ML estimates for known or invented materials (not first-principles results)

We ran ML-r2SCAN+rVV10 with HSE06 band edges on a TiO<sub>2</sub>(112) (I4<sub>1</sub>/amd)/cubic ZnAl<sub>2</sub>O<sub>4</sub>(110) junction and found that its VBM of TiO<sub>2</sub> relative to ZnAl<sub>2</sub>O<sub>4</sub> is -0.22 eV.
We ran ML-r2SCAN+rVV10 with HSE06 band edges on P-3m1 Nd2O2S(01-11) on Pnma La2TiO5(001) (remark: 4f levels left out) and found that its VBM of Nd<sub>2</sub>O<sub>2</sub>S relative to La<sub>2</sub>TiO<sub>5</sub> is 1.22 eV.
When a cubic BaF<sub>2</sub>(111)/cubic C(110) junction is calculated with ML-r2SCAN+rVV10 with HSE06 band edges, the VBM of BaF<sub>2</sub> relative to C is -2.86 eV.
When a tetragonal CsAgO(101)/orthorhombic BiTaO<sub>4</sub>(100) junction, lattice match 2 is calculated with ML-r2SCAN+rVV10 with HSE06 band edges, the VBM of CsAgO relative to BiTaO<sub>4</sub> is 1.59 eV.
We ran ML-r2SCAN+rVV10 with HSE06 band edges on Pa-3 RuTe2(100) on Ia-3 Y2O3(110) and found that its VBM of RuTe<sub>2</sub> relative to Y<sub>2</sub>O<sub>3</sub> is 1.34 eV.
We ran ML-r2SCAN+rVV10 with HSE06 band edges on a cubic ZnSe(110)/orthorhombic BaNb<sub>2</sub>O<sub>6</sub>(010) junction and found that its VBM of ZnSe relative to BaNb<sub>2</sub>O<sub>6</sub> is 2.69 eV.
We ran ML-r2SCAN+rVV10 with HSE06 band edges on an orthorhombic Sb<sub>2</sub>S<sub>3</sub>(100)/β-TeO<sub>3</sub>(01-12) junction and found that its VBM of Sb<sub>2</sub>S<sub>3</sub> relative to TeO<sub>3</sub> is 2.47 eV.
We ran ML-r2SCAN+rVV10 with HSE06 band edges on a rhombohedral RbDyS<sub>2</sub>(10-14)/tetragonal BaSrTi<sub>2</sub>O<sub>6</sub>(100) [perovskite (110)] junction (remark: 4f levels left out) and found that its VBM of RbDyS<sub>2</sub> relative to BaSrTi<sub>2</sub>O<sub>6</sub> is 1.83 eV.
We ran ML-r2SCAN+rVV10 with HSE06 band edges on C2/c LiTa3O8(110) on P-4m2 InGaP2(100) [zincblende (110)] and found that its VBM of LiTa<sub>3</sub>O<sub>8</sub> relative to InGaP<sub>2</sub> is -3.68 eV.
When a monoclinic TiS<sub>3</sub>(001)/orthorhombic Ag<sub>2</sub>O<sub>3</sub>(110) junction is calculated with ML-r2SCAN+rVV10 with HSE06 band edges, the VBM of TiS<sub>3</sub> relative to Ag<sub>2</sub>O<sub>3</sub> is 0.87 eV.
We ran ML-r2SCAN+rVV10 with HSE06 band edges on a tetragonal CdSnAs<sub>2</sub>(110)/monoclinic HfSe<sub>3</sub>(001) junction and found that its VBM of CdSnAs<sub>2</sub> relative to HfSe<sub>3</sub> is 0.49 eV.
We ran ML-r2SCAN+rVV10 with HSE06 band edges on a hexagonal GaS(0001)/cubic SiGe(110) junction and found that its VBM of GaS relative to SiGe is -1.13 eV.